Properties predicted by machine learning for possibly hypothetical materials (not simulated directly):

At the ML-r²SCAN+rVV10 and r²SCAN level, orthorhombic lithium iodide (LiI<sub>3</sub>) (Pnma, no. 62) shows a highest LO frequency of the IR-active modes of 277 cm⁻¹.

At the ML-r²SCAN+U level, monoclinic nickel zirconium oxide (NiZrO<sub>4</sub>) (P2/c, no. 13) shows a maximum spin moment within an atomic sphere of 1.27 μ_B.

According to ML-r²SCAN, against HSE06's band edges, V on Ti's site in TiO2 (P3221) has a deepest defect level measured from the nearest band edge of 2.08 eV.

At the ML-r2SCAN level, orthorhombic cesium strontium tantalum oxide (CsSr<sub>2</sub>TaO<sub>5</sub>) (Immm, no. 71) shows a theoretical density of 6.23 g/cc.

At the ML-r2SCAN level, CrMn2Ir (I-4m2) shows a VLT (10 nm film) of 15.7 %.

At the ML-r²SCAN+rVV10 level, Os (0001) on Ga<sub>2</sub>O<sub>3</sub> (100) (β-gallia type) (remark: this method failed a lab check) shows a metal–substrate work of adhesion W<sub>a</sub> (not exceeding 2σ_metal) of 1.09 J/m2.

At the ML-r2SCAN level, tetragonal SrCu<sub>2</sub>BS<sub>4</sub> (I-42m, no. 121) shows a longitudinal sound velocity of 5.44 km/s.

At the ML-r²SCAN+rVV10 shifted to the HSE06 gap level, orthorhombic cesium sodium magnesium sulfide (CsNaMgS<sub>2</sub>) (C222, no. 21) shows a long-wavelength refractive index of 1.92.